Surrogate-model predictions

ML-r2SCAN+rVV10 gives PbTe (100) with a BeSe (100) overlayer a work of separation per unit area of 0.52 J/m².

ML-r2SCAN+rVV10 gives B<sub>6</sub>P (10-11) with a TiC (100) overlayer (remark: this method failed a lab check: work of separation) a work of separation per unit area of 2.37 J/m².

ML-r2SCAN+rVV10 predicts that P63/mmc Pt2B(0001) on Pnma PbCl2(001) (remark: this method failed a lab check: work of separation) has a work of separation per unit area of 0.93 J/m².

ML-r2SCAN+rVV10 gives NbGa<sub>3</sub> (112) with a LaZn<sub>5</sub> (10-10) overlayer a work of separation per unit area of 2.37 J/m².

ML-r2SCAN+rVV10 predicts that Ba<sub>3</sub>V<sub>2</sub>O<sub>8</sub> (01-12) with a Pd (100) overlayer (remark: this method failed a lab check: work of separation) has a work of separation per unit area of 0.85 J/m².

ML-r2SCAN+rVV10 predicts that NiSi<sub>2</sub> (110) with a Zr<sub>5</sub>Te<sub>4</sub> (100) overlayer has a work of separation per unit area of 1.16 J/m².

ML-r2SCAN+rVV10 predicts that Si (110) with a Rh<sub>2</sub>P (111) overlayer (remark: this method failed a lab check: work of separation) has a work of separation per unit area of 2.78 J/m².

ML-r2SCAN+rVV10 predicts that Pd<sub>3</sub>Sn (100) with a SmRh (100) overlayer has a work of separation per unit area of 3.85 J/m².

ML-r2SCAN+rVV10 predicts that RbH (110) with a Sr (0001) overlayer (remark: this method failed a lab check: work of separation) has a work of separation per unit area of 0.51 J/m².

ML-r2SCAN+rVV10 predicts that HfH<sub>2</sub> (101) with a ZrMo<sub>2</sub> (100) overlayer has a work of separation per unit area of 3.11 J/m².

ML-r2SCAN+rVV10 gives monoclinic MoO<sub>2</sub> (100) with a Zr (10-11) overlayer a work of separation per unit area of 3.48 J/m².

ML-r2SCAN+rVV10 predicts that NbSe<sub>2</sub> (0001) with a CoSn (10-10) overlayer has a work of separation per unit area of 1.3 J/m².